| Formula | Space group | Functional | Work function [eV] |
|---|---|---|---|
| (0 5 1) Al₂Fe₄Au₃ surface | Immm | ML-r2SCAN | 4.59 |